| compound | space group | method | result |
|---|---|---|---|
| Be2HgTeS2 | P3 | ML-r2SCAN and r2SCAN+rVV10 | ε∞ 7.04 |
| Sc2GeTe4 | Fd-3m | ML-r²SCAN | clamped-ion permittivity ε∞ computed with the r2SCAN functional 16.0 |
| RaRh(PO4)2 | C2/m | ML-HSE | ε∞ 3.84 |
| monoclinic Zr12Fe2SbAsO32 | No. 14 | ML-PBEsol+U, on the structure from r2SCAN+U | ε∞ 5.65 |